AgRh2Se4 (Fd-3m) | ML-DFT-r2SCAN | bulk modulus 93 GPa
tetragonal NaH4F5(114) surface (I4_1/a), from the bulk band edges | ML-DFT-HSE06 | ionization potential 10.81 eV
cubic Si3N4 (Fd-3m), Al-for-Si substitution | ML-DFT-HSE06 (remark: further charges may be stable) | transition level above valence band (0/-1) 0.24 eV
LaMg3Bi3 (R-3), Hf on Bi's site | ML-DFT-HSE06 (remark: further charges may be stable) | transition level above valence band (+1/0) 0.19 eV
1L MoTe2 supported on Sn(100) | ML-r²SCAN+rVV10 with HSE06 band edges (remark: this method failed a lab check) | electron barrier 0.56 eV
Ca2NBr (C2/c) | ML-DFT-HSE06 | predicted band gap 3.29 eV
trigonal ZrBi4O6F4 (P-31m) | ML-DFT-HSE06 | predicted band gap 3.66 eV
orthorhombic Ag2MgGeSe4 (Pmn2_1) | ML-DFT-r2SCAN | static dielectric constant 9.5
orthorhombic Ba2ZnHfSe5(100) surface (Cmc2_1), from the bulk band edges | ML-r²SCAN+rVV10 | ionization potential 4.83 eV
two-layer V2Se slab | ML-r²SCAN+rVV10 (remark: this method failed a lab check) | work of separation 0.489 J/m²
tetragonal TaIr2Cu(112) surface (I4/mmm) | ML-DFT-r2SCAN | surface energy 2.38 J/m2
SrAs3 (C2/m) | ML-r²SCAN+rVV10 (remark: without LO-TO splitting) | highest zone-center phonon 255 cm-1